Predictions of a model fitted to DFT for real and hypothetical materials

P4/mmm TiAlN2(001) [rock salt (100)] on Pbca PdS2(001) was studied in ML-r²SCAN+rVV10 (remark: this method failed a lab check), where its W$_{sep}$ equals 1.7 J m-2.